Within ML-r2SCAN meta-GGA, MgReAl4(210) in P2_1/m, #11 is found to have an electron work function of 4.15 eV.
An isolated Sr impurity in omega-phase Ti was studied in ML-r2SCAN meta-GGA, where its heat of solution ΔH_sol from the pure element equals 3.41 eV.